# ML estimates for known or invented materials (not first-principles results)

At the ML-r²SCAN+rVV10 level, Pr4AsPTe2 (space group P2/m) shows an atomization energy per atom with SOC of 5.3 eV atom⁻¹.
According to ML-r²SCAN+rVV10, Rb$_2$YInI$_6$ (space group No. 146) has an electron effective mass along [001] of 1.5 m₀.
At the ML-r²SCAN+rVV10 shifted to the HSE06 gap level, HfSeS (space group No. 156) shows an energy at which direct absorption first reaches 10 per micrometre of 2.5 eV.
At the ML-r²SCAN+rVV10 level, Pnma Pt3Ge2(100) on I4/mmm Li2CN2(100) shows a potential step due to the interface dipole of 1.5 eV.
At the ML-DFT (r2SCAN) level, KGa (space group P-43n) shows a phonon cutoff frequency of 214 cm^-1.
According to ML-r²SCAN+U shifted to the HSE06 gap, SbGaTiO$_6$ (space group No. 149) has a birefringence Δn at long wavelengths of 0.09.
At the ML-DFT (r2SCAN) level, Ba$_3$Ag$_4$Zn$_4$ (space group No. 71) shows a solar absorptance of an opaque sample of 30 %.
According to ML-r²SCAN+U, Y$_3$FeO$_6$ (space group No. 36) has a vibrational free energy at 1000 K of -223 meV per atom.
At the ML-r²SCAN+rVV10 level, Rb$_3$Lu$_3$CeS$_8$ (space group No. 18) shows an effective hole mass along the crystallographic c axis of 8 m₀.
According to ML-r²SCAN+rVV10, Ba$_3$Ga$_2$Bi$_3$ (space group No. 63) has a reflectance at a wavelength of 633 nm of 43 %.
At the ML-hybrid DFT (HSE06) level, TlY$_2$CuPd$_4$ (space group No. 63) shows a net magnetic moment μ of 0.00 μB per atom.
According to ML-DFT (r2SCAN), Sr2Al2Ge3N2O6 (space group P21) has a largest thickness-shear coupling k² of 2 %.
According to ML-DFT (r2SCAN), MgAg$_2$ZnIn (space group No. 119) (remark: probably metallic, and in good metals electrons carry most of the heat) has a κ$_{min}$ of 0.53 W/m·K.
According to ML-DFT (r2SCAN), Zr$_5$Mn$_4$Ru (space group No. 123) has an elastic constant C$_{66}$ of 41 GPa.
At the ML-r²SCAN shifted to the HSE06 gap level, Cs2KZnH6Rh3 (space group I4cm) shows an energy at which direct absorption first reaches 1 per micrometre of 1.5 eV.
At the ML-DFT (r2SCAN) level, LiAg$_3$Ir$_2$O$_6$ (space group No. 12) shows an ε″ (interband, 3 eV) of 4.7.